Within an ML model of a dielectric-dependent hybrid with spin–orbit coupling, LaLuO3/BaSnO3 on K0.5Ag0.5TaO3(001) (remark: this method failed a lab check) is found to have a barrier height for holes going from LaLuO3 to BaSnO3 of 1.16 eV.

Within an ML model of a dielectric-dependent hybrid with spin–orbit coupling, the NaNb0.5Ta0.5O3/AgNb0.5Ta0.5O3 heterojunction (substrate: KTa0.25Nb0.75O3(001)) (remark: this method failed a lab check) is found to have a barrier height for holes going from NaTa0.5Nb0.5O3 to AgTa0.5Nb0.5O3 of -0.65 eV.

Within an ML model of a dielectric-dependent hybrid with spin–orbit coupling, β-Al1.25In0.5Ga0.25O3/β-Al1.5In0.5O3 on β-Ga2O3(−201) (remark: this method failed a lab check) is found to have a barrier height for holes going from β-Al1.25In0.5Ga0.25O3 to β-Al1.5In0.5O3 of 0.15 eV.

BaSn0.25Ti0.75O3/Sr0.5Pb0.5Zr0.5Hf0.5O3 on BiAl0.75Lu0.25O3(001) was studied in an ML model of a dielectric-dependent hybrid with spin–orbit coupling (remark: this method failed a lab check), where its barrier height for holes going from BaSn0.25Ti0.75O3 to Sr0.5Pb0.5Zr0.5Hf0.5O3 equals -1.09 eV.

the Y0.5La0.5ScO3/CaGeO3 heterojunction (substrate: AgSbO3(001)) was studied in an ML model of a dielectric-dependent hybrid with spin–orbit coupling (remark: this method failed a lab check), where its barrier height for holes going from La0.5Y0.5ScO3 to CaGeO3 equals 0.31 eV.

SrZrO3/CaHfO3 on YInO3(001) was studied in an ML model of a dielectric-dependent hybrid with spin–orbit coupling (remark: this method failed a lab check), where its barrier height for holes going from SrZrO3 to CaHfO3 equals -0.12 eV.

the LaScO3/CaSn0.5Hf0.5O3 heterojunction (substrate: NaTa0.5Sb0.5O3(001)) was studied in an ML model of a dielectric-dependent hybrid with spin–orbit coupling (remark: this method failed a lab check), where its barrier height for holes going from LaScO3 to CaHf0.5Sn0.5O3 equals 0.83 eV.

the PbTiO3/Pb0.5Sr0.5SnO3 heterojunction (substrate: NdScO3(001)) was studied in an ML model of a dielectric-dependent hybrid with spin–orbit coupling (remark: this method failed a lab check), where its barrier height for holes going from PbTiO3 to Sr0.5Pb0.5SnO3 equals 0.62 eV.

Within an ML model of a dielectric-dependent hybrid with spin–orbit coupling, the LaY0.5Sc0.5O3/NaSbO3 heterojunction (substrate: PbSnO3(001)) (remark: this method failed a lab check) is found to have a barrier height for holes going from LaSc0.5Y0.5O3 to NaSbO3 of 0.35 eV.

the PbTiO3/K0.5Na0.5Ta0.75Nb0.25O3 heterojunction (substrate: SrTiO3(001)) was studied in an ML model of a dielectric-dependent hybrid with spin–orbit coupling (remark: this method failed a lab check), where its barrier height for holes going from PbTiO3 to K0.5Na0.5Ta0.75Nb0.25O3 equals 1.31 eV.

Within an ML model of a dielectric-dependent hybrid with spin–orbit coupling, the β-Al0.75In0.5Ga0.75O3/β-Al1.25In0.25Ga0.5O3 heterojunction (substrate: β-AlIn0.25Ga0.75O3(001)) (remark: this method failed a lab check) is found to have a barrier height for holes going from β-Al0.75In0.5Ga0.75O3 to β-Al1.25In0.25Ga0.5O3 of 0.35 eV.

the β-Al1.25In0.25Ga0.5O3/β-Ga0.75Al1.25O3 heterojunction (substrate: β-Ga2O3(−201)) was studied in an ML model of a dielectric-dependent hybrid with spin–orbit coupling (remark: this method failed a lab check), where its barrier height for holes going from β-Al1.25In0.25Ga0.5O3 to β-Al1.25Ga0.75O3 equals 0.17 eV.

NaNbO3/Y0.5Bi0.5ScO3 on LaScO3(001) was studied in an ML model of a dielectric-dependent hybrid with spin–orbit coupling (remark: this method failed a lab check), where its barrier height for holes going from NaNbO3 to Y0.5Bi0.5ScO3 equals -0.53 eV.

Within an ML model of a dielectric-dependent hybrid with spin–orbit coupling, the PbTi0.5Sn0.5O3/Sr0.5Pb0.5Sn0.75Ge0.25O3 heterojunction (substrate: PbSn0.5Ti0.5O3(001)) (remark: this method failed a lab check) is found to have a barrier height for holes going from PbSn0.5Ti0.5O3 to Sr0.5Pb0.5Sn0.75Ge0.25O3 of 0.30 eV.

the Ag0.5Na0.5NbO3/LaAlO3 heterojunction (substrate: LaGaO3(001)) was studied in an ML model of a dielectric-dependent hybrid with spin–orbit coupling (remark: this method failed a lab check), where its barrier height for holes going from Na0.5Ag0.5NbO3 to LaAlO3 equals 0.79 eV.

Within an ML model of a dielectric-dependent hybrid with spin–orbit coupling, the Sr0.5Ca0.5Zr0.75Sn0.25O3/Sr0.5Ba0.5HfO3 heterojunction (substrate: LaInO3(001)) (remark: this method failed a lab check) is found to have a barrier height for holes going from Sr0.5Ca0.5Zr0.75Sn0.25O3 to Ba0.5Sr0.5HfO3 of -0.09 eV.